Estimated by a model fitted to DFT

With ML-predicted r2SCAN, we obtain for Cr_Si–V_Si pair in the +3 charge state in 4H-SiC a migration barrier of 5.4 eV.
Calculations on the La_Hf substitutional defect directly beside substitutional W on the Hf site in polar orthorhombic HfO2 with surrogate HSE06 yield a fixed-charge binding energy (q = -4) of -0.02 eV.